Neural-network predictions for materials that may not exist (not calculations)

Formula	Method	Remark	Elastic modulus (E) [GPa]
amorphous Al74Zr11Y10Hf5 oxide	ML-r2SCAN+rVV10	a learned potential made the glass	147